Estimates, from a fitted model

For each compound: ML-estimated band-gap energy [electron-volts]; ML-estimated Debye θ [kelvin]; ML-estimated rigidity modulus [GPa]; ML-estimated bulk modulus [GPa]; ML-estimated room-temperature thermal conductivity [W m⁻¹ K⁻¹]
Dy₃Fe₅Ge₂O₁₇S, 2.55 420 46.7 127 2.05
NaCoTe3PO10, 3.37 323 29.1 47.2 1.21
KO₅SSm, 6.33 358 29.7 60 1.56
RbSbS₁.₉₄Se₀.₀₆, 2.01 161 8.9 16.9 0.81
Cs₃Sb₀.₁Bi₁.₉Cl₉, 3.08 142 7.4 13.7 0.298
Cd₀.₈₆Mg₀.₁₄S, 2.73 223 17.1 60 4.47
W₀.₉₅Mo₀.₀₅O₃, 2.75 393 78 107 6.5
Al₀.₈₇₈In₀.₁₂₂As₀.₁₃Sb₀.₈₇, 1.49 283 29.4 57 6.5
GaHg₂LiTe₄, 0.91 159 14.3 34.8 0.98
Si0.89Sn0.11, 0.88 493 54 88 21.1
Ba₂As₁.₁₆Nd₀.₈₄Se₅, 1.76 201 20.8 41.2 0.55
Cs₂TeBr₁.₆Cl₄.₄ (space group Fm-3m, #225), 2.54 134 6.7 13.3 0.417
MoSn3O6, 2.30 230 18.1 28.7 2.86
Ag₆Gd₆GeO₂₆Re₂, 1.81 314 40.4 119 1.82
V₀.₁₅Ti₀.₈₅O₂, 2.19 676 87 197 3.51
Y₀.₁Al₀.₉N, 5.06 795 100 185 6.5
CeSSe, 1.33 277 37.0 74 1.58
Cu1.77Ag0.23ZnSnSe4 (space group I-4), 0.98 240 24.2 59 2.41
W₀.₂Mo₀.₈Se₂, 1.54 253 35.1 47.1 24.3
Cs2Sn3ZnTe8 (space group P212121), 1.12 129 8.6 14.6 0.493
Mn₀.₉ScFe₀.₁Ag₂F₇, 4.21 283 21.7 67 1.10
LaSbS4, 2.13 242 20.1 43.4 1.23
Dy3NiH11, 1.97 430 54 79 6.9
P₂Pb₃Se₈, 1.63 152 12.7 29.6 0.62
Sr₀.₂₅Na₀.₇₅C, 3.50 326 17.3 35.2 3.49
La6V2Zn2Ge3O22, 3.25 402 48.1 115 1.74
Bi₂Mn₅O₁₇P₂Zn, 1.77 398 45.7 96 2.01
B₃Ca₄LuO₁₀, 6.38 495 46.8 105 2.57
Cl5.41I0.59Rb2Sn, 3.09 145 6.4 12.5 0.64
La₂Mo₀.₄Se₂.₆O₁₂, 4.01 316 25.5 55 1.89
BaCdP₄Si₂, 1.99 330 34.3 65 4.19
CuPbS₄Si, 1.71 233 18.5 37.8 0.76